film of Sb (0001) on rock salt-type VN (001) / ML-r2SCAN+rVV10 (remark: this method failed a lab check) / interface separation energy: 0.64 J/m^2
non-crystalline tantalum-silicon-phosphorus-tellurium (19 at.% Ta, 12 at.% Si, 26 at.% P and 43 at.% Te) / ML-r2SCAN with HSE06's shift (remark: a learned potential made the glass; this method failed a lab check) / estimated Tauc gap energy E_T: 1.08 eV
monoclinic As1 Bi1 Mg2 Na2 in C2, monoclinic / ML-r2SCAN and r2SCAN+rVV10 / electronic part of the relative permittivity (ε_el): 8.4
F-43m GaP(100) on Ia-3 Gd2O3(110), fit 2 / ML-r2SCAN+rVV10 with HSE06 band edges (remark: 4f levels left out) / ΔE_v (film relative to the substrate): 2.94 eV